The ML-estimated fundamental gap characteristic of Li1.6Na0.4Mn3FeO8 (Fd-3m) is 1.59 eV.